| crystal | space group | system | theory | remark | result |
|---|---|---|---|---|---|
| barium zinc fluoride | Cmc2$_{1}$ | point defect Ca$_\text{Ba}$, in the growth that favours it most | ML-r2SCAN with HSE06 band edges | further charges may be stable | formation energy with Fermi level in mid gap 0.22 eV |
| U2Mo | P6/mmm | (10-11) surface | ML-r2SCAN+rVV10 | - | work function 3.90 eV |
| Mg$_{3}$Mn$_{2}$Zr$_{5}$N$_{10}$ | Cm | (100) surface | ML-RPBE | - | adsorption energy of C by RPBE 3.45 eV |
| Rb$_{3}$KAg$_{2}$P$_{2}$ | Pm | - | ML-r²SCAN | - | shear modulus 10.4 GPa |